Learned estimates of DFT results for possibly hypothetical materials (not first-principles results):

Calculations on non-crystalline Zr-Ti-O (cation ratio Zr:Ti = 59:41) with ML-DFT-r2SCAN (remark: a learned potential made the glass) yield a static dielectric constant of 26.0. Calculations on HgMgS₂ (#8) with ML-DFT-r2SCAN yield an electronic permittivity of 5.61. With ML-r2SCAN+rVV10, we obtain for Y6Bi8Pb5S26 (Cmcm) (remark: without LO-TO splitting) a top optical phonon of 334 cm-1. With ML-DFT-r2SCAN, we obtain for BaV4O6 (P4/mmm) a phonon-limited resistivity at 300 K of 42.9 μΩ cm. Calculations on Znᵢ migration in Pd₁₆AgFeZn₆Nb₂ (#123) (path: the easiest) with ML-r2SCAN on a learned potential's paths yield a migration barrier of 0.73 eV. With ML-DFT-r2SCAN, we obtain for Al₆AgMg₅ (#71) a shear modulus of 31.8 GPa. Calculations on 1L-HfSe₂ contacted by PtTe₂ with ML-r2SCAN+rVV10 yield a unrelaxed work of separation of 0.26 J/m². Calculations on AlZn₂CuS₄ (#31) with ML-r2SCAN and r2SCAN+rVV10 yield an electronic permittivity of 5.69.